# ML estimates for possibly hypothetical materials (not simulated directly)

ML-r2SCAN with HSE06's shift gives amorphous Mg90Si5Co5 oxide (remark: a learned potential made the glass; this method failed a lab check) an estimated optical gap E_opt from Tauc extrapolation of 4.19 eV.